Machine-learning estimates, not calculations

{"compound": "h-BN", "system": "Ge substituting for B next to Mg substituting for B", "method": "estimated HSE06", "remark": "shallow levels aren't counted", "E_CBM - E(2+/+) [eV]": 5.29}
{"compound": "corundum (Al₂O₃)", "system": "Zr substituting for Al next to F in an interstitial position", "method": "surrogate HSE06", "remark": "shallow levels aren't counted", "E_CBM - E(+/0) [eV]": 6.89}
{"compound": "anatase TiO₂", "system": "Ag substituting for Ti next to La substituting for Ti", "method": "ML-estimated HSE06", "remark": "shallow levels aren't counted", "E_CBM - E(0/-) [eV]": 2.47}
{"compound": "monoclinic InGaZnO₄", "space_group": "P2/m", "system": "Ca substituting for Ga next to Li substituting for Ga, long-range-ordered alloy", "method": "ML-estimated HSE06", "remark": "shallow levels aren't counted", "E_CBM - E(-/2-) [eV]": 1.62}
{"compound": "2H-MoS₂", "system": "Mn substituting for Mo next to O substituting for S", "method": "surrogate HSE06", "remark": "shallow levels aren't counted", "E_CBM - E(+/0) [eV]": 1.16}
{"compound": "rutile SnO2", "space_group": "P42/mnm", "system": "Si on Sn's site next to Sr on Sn's site", "method": "surrogate HSE06", "remark": "shallow levels aren't counted", "E_CBM - E(0/-) [eV]": 1.73}
{"compound": "4H-SiC", "system": "Zn substituting for C next to O in an interstitial position", "method": "ML-predicted HSE06", "remark": "shallow levels aren't counted", "E_CBM - E(+/0) [eV]": 2.4}
{"compound": "α-quartz SiO₂", "system": "Sb substituting for Si next to H in an interstitial position", "method": "ML-estimated HSE06", "remark": "shallow levels aren't counted", "E_CBM - E(2+/0) [eV]": 5.11}
{"compound": "orthorhombic HfO₂", "space_group": "Pca2₁", "system": "Mg substituting for Hf next to Mn substituting for Hf", "method": "estimated HSE06", "remark": "shallow levels aren't counted", "E_CBM - E(-/2-) [eV]": 4.41}
{"compound": "wurtzite BeO", "system": "Mo substituting for Be next to Fe in an interstitial position", "method": "ML-HSE06", "remark": "shallow levels aren't counted", "E_CBM - E(0/-) [eV]": 1.85}
{"compound": "β-Si₃N₄", "system": "Nb substituting for Si next to a N-site vacancy", "method": "estimated HSE06", "remark": "shallow levels aren't counted", "E_CBM - E(2+/+) [eV]": 4.37}
{"compound": "beta-Ga₂O₃", "space_group": "C2/m", "system": "As substituting for Ga next to Li substituting for Ga", "method": "ML-estimated HSE06", "remark": "shallow levels aren't counted", "E_CBM - E(+/0) [eV]": 3.23}
{"compound": "cubic Y₂O₃", "system": "Sc substituting for Y next to Zr substituting for Y", "method": "ML-estimated HSE06", "remark": "shallow levels aren't counted", "E_CBM - E(0/-) [eV]": 0.33}
{"compound": "antiferrodistortive SrTiO₃", "system": "Mg substituting for Sr next to Se substituting for O", "method": "estimated HSE06", "remark": "shallow levels aren't counted", "E_CBM - E(7+/6+) [eV]": 3.14}
{"compound": "monoclinic ZrO₂", "system": "Ta substituting for Zr next to Na in an interstitial position", "method": "ML-HSE06", "remark": "shallow levels aren't counted", "E_CBM - E(0/-) [eV]": 0.07}
{"compound": "wurtzite AlN", "space_group": "P63mc", "system": "Te on N's site next to interstitial Mn", "method": "ML-estimated HSE06", "remark": "shallow levels aren't counted", "E_CBM - E(0/-) [eV]": 0.05}